Estimates, from a fitted model

Columns: ML-estimated lattice constant a [Å]; ML-estimated enthalpy of formation from the elements [eV atom⁻¹]; ML-estimated volume per atom [Å³]
SmTlRh (space group P-62m) = 7.57, -0.60, 21.9
KH0.22F0.78 (space group Fm-3m, cubic) = 6.64, -2.37, 19.78
LiNa0.14Ag0.21Al0.15Co0.5O2 (space group R-3m, rhombohedral) = 4.270, -1.75, 9.72
Fe9Mn11 (space group I4/m) = 6.55, -0.03, 12.15
Dy4AgRh (space group F-43m, cubic) = 11.76, -0.45, 25.2
LiK3MnCl6 (space group R-3c, rhombohedral) = 10.62, -2.06, 25.3
MnTeIr2O6 (space group R-3, rhombohedral) = 8.34, -1.19, 12.08
Hf0.8Ti0.2C0.94 (space group Fm-3m) = 4.930, -1.06, 12.38
Ti0.91Sc0.09Si3 (space group I4/mmm, tetragonal) = 5.088, -0.45, 14.42
Cs3HoP2S8 (space group P-3m1, trigonal) = 8.40, -1.32, 29.7
CoNiAu0.1Pd1.9 (space group P4/mmm, tetragonal) = 3.224, -0.04, 13.08
Na8Ir44 (space group Pm-3n, cubic) = 5.483, -0.01, 15.13
VHg2N3 (space group P63mc) = 5.304, 0.00, 14.56
CaCo1.25Ni0.58As2Rh0.04 (space group I4/mmm, tetragonal) = 4.004, -0.66, 16.63
Sc3AlN2 (space group P63/mmc) = 3.295, -1.61, 14.21
CrWN3 (space group R3c, rhombohedral) = 4.507, -0.45, 10.17
ZrNa2FeP3O12 (space group P2_13, cubic) = 9.86, -2.64, 12.69
Rb2KFeCl6 (space group Fm-3m) = 10.48, -1.83, 28.5
Rh(AgAs)2 (space group I4/mmm, tetragonal) = 4.312, -0.18, 17.40
NbN0.51Ni0.51 (space group Fm-3m, cubic) = 5.039, -0.69, 12.74
KSbO4 (space group P4_2/mnm, tetragonal) = 8.01, -1.29, 15.82
Cu0.55In0.45Cr2Se4 (space group Fd-3m, cubic) = 11.04, -0.67, 21.0
B2PIr5 (space group I4/mcm, tetragonal) = 6.074, -0.29, 12.03
HgTe0.9S0.1 (space group F-43m) = 6.96, -0.15, 32.6